Output of a DFT surrogate for materials that may not exist:

Compound, Space group, Theory, Electron effective mass m* [mₑ]
Mg2SeS, "R3m, No. 160", ML-r²SCAN+rVV10, 0.257
Be2ZnCl6, "P-31m, No. 162", ML-r²SCAN+rVV10, 0.62
Al2TiI2Br6, "C2/m, No. 12", ML-r²SCAN+U+rVV10, 19.3
GeSiAs2, "P3m1, No. 156", ML-r²SCAN, 0.31
CsTl3WO7F2, "Immm, No. 71", ML-r²SCAN, 0.41
BaSr2Si3O9, "P-1, No. 2", ML-r²SCAN, 0.47
BiSiTe3, "R-3, No. 148", ML-r²SCAN+rVV10, 0.163
BaMnSc2S5, "P2_1/m, No. 11", ML-r²SCAN, 0.79